Properties predicted by machine learning for known or invented materials (not simulated directly):

With ML-r²SCAN, we obtain for AlPd6Mg (space group P4/mmm, #123) a G of 43.3 GPa. With ML-r²SCAN, we obtain for NiYSr2PO3 (space group P4/nmm, #129) a formation enthalpy of -2.60 eV/atom. With ML-r²SCAN+rVV10, we obtain for AgZn2GaTe4 (space group I-42m) an average electron effective mass of 0.111 m_e. Calculations on a-Si-Y-Sr-O-N (cation ratio Si:Y:Sr = 66:22:12, N/(N+O) = 0.05) with an ML model of a learned potential yield a mass per unit volume of 3.24 g/cm³. Calculations on ReB3 (space group Amm2) with ML-r²SCAN yield a G of 249 GPa. With ML-r²SCAN, we obtain for AlSeI (space group P213, #198) a bulk elastic modulus of 10.0 GPa. Calculations on In0.5625Al0.4375As0.9375P0.0625/InAs0.5P0.5 on GaSb(001) with ML-HSE06 + spin-orbit coupling (remark: this method failed a lab check) yield a ΔE_c (InAs0.5P0.5 relative to In0.5625Al0.4375As0.9375P0.0625) of -0.33 eV. Calculations on Li4Mo5O17 (space group P-1) with ML-r²SCAN yield an average electron effective mass of 15.6 m_e. With ML-r²SCAN+rVV10, we obtain for the (10-1) surface plane of Sc3BiS6 (space group P21/m, #11) an ionization potential (IP) of 5.81 eV. With ML-HSE06, we obtain for the (001) surface plane of Zn2Ba3O5 (space group Immm, #71) (from the bulk band edges) an ionization potential (IP) of 3.18 eV. Calculations on tantalum dissolved at low concentration in Ru (space group P63/mmc, #194) with ML-r²SCAN yield an enthalpy of solution from the pure element of -0.71 eV. With ML-r²SCAN, we obtain for a neutral missing Mn atom (v_Mn) in Mn3Si4 (space group Immm, #71) (Mn-rich chemical potentials) an E_form of 1.49 eV. Calculations on amorphous Hf61Mg19La13Sr7 oxide with ML-r²SCAN (remark: a learned potential made the glass) yield an ε(0) of 18.3. Calculations on amorphous Mg53Sb42Ti5 oxide with ML-HSE06 (remark: a learned potential made the glass) yield a predicted band gap including tail states of 4.05 eV. Calculations on gallium telluride monolayer/zirconium silicon telluride with ML-r²SCAN+rVV10 with HSE06 band edges (remark: this method failed a lab check) yield a Schottky barrier to the conduction band of 1.35 eV. Calculations on ZnMn(BO3)2 (space group R-3) with ML-r²SCAN+rVV10 yield a formation enthalpy of -2.26 eV/atom. Calculations on Pm2Ag (space group P4/mmm) with ML-r²SCAN (remark: 4f levels left out) yield a predicted bandgap of 0.00 eV. With ML-r²SCAN+rVV10, we obtain for Sr5K8S6O11 (space group P21/m, #11) an average electron effective mass of 1.71 m_e. Calculations on the interface of In0.5Ga0.5P with In0.3125Ga0.6875As, (001) orientation, at the in-plane lattice constant of InP with ML-HSE06 + spin-orbit coupling (remark: this method failed a lab check) yield a ΔE_v (In0.5Ga0.5P relative to In0.3125Ga0.6875As) of -0.32 eV. With ML-r²SCAN+rVV10, we obtain for amorphous As38In13Te33Se16 (remark: a learned potential made the glass) a modulus of elasticity of 22.7 GPa. With ML-r²SCAN+rVV10, we obtain for a bilayer of MgSe (remark: this method failed a lab check) an energy per unit area required to separate the layers of 0.261 J/m2. Calculations on the (001) surface of HfPt2 (space group I41/amd) with ML-r²SCAN yield a work function Φ of 4.58 eV. Calculations on molybdenum(110) bonded to tungsten disilicide (001) with ML-r²SCAN+rVV10 (remark: this method failed a lab check) yield a reversible work per unit area to separate the interface into two free surfaces of 4.73 J/m2. Calculations on Fe2CoIr4W (space group P-42m) with ML-r²SCAN yield a bulk elastic modulus of 276 GPa. Calculations on a crystalline Cr3Ti electrode on amorphous hafnium oxide with ML-r²SCAN (remark: a learned potential made the glass; this method failed a lab check) yield a Φ_m,eff of 3.79 eV. Calculations on the (010) surface plane of ZrCdAc2S6 (space group P21/c, #14) with ML-r²SCAN+rVV10 yield an ionization potential (IP) of 6.11 eV. With ML-r²SCAN+rVV10 with HSE06 band edges, we obtain for the cubic magnesium stannide (110)/cubic aluminum phosphide (110) interface a ΔE_v (Mg2Sn relative to AlP) of 1.70 eV. Calculations on the (110) surface of CuAsO3 (space group C2/m) with ML-r²SCAN+U+rVV10 yield a specific surface energy of 0.51 J/m2. With an ML model of a dielectric-dependent hybrid + spin-orbit coupling, we obtain for the interface of sodium tantalate with SrZr0.25Sn0.75O3, (001) orientation, at the in-plane lattice constant of SrTiO3 (remark: this method failed a lab check) a ΔE_c (SrZr0.25Sn0.75O3 relative to NaTaO3) of 1.04 eV. With ML-r²SCAN, we obtain for AlScTe2 (space group R3m, #160) (remark: without LO-TO splitting) a highest Γ-point phonon frequency of 337 cm⁻¹. With an ML model of a learned potential, we obtain for amorphous Si90Y6Ta4 oxide a mass per unit volume of 2.53 g/cm³. With ML-r²SCAN, we obtain for Cr2MoCs2O8 (space group R-3m, #166) a hole effective mass of 6.8 m_e.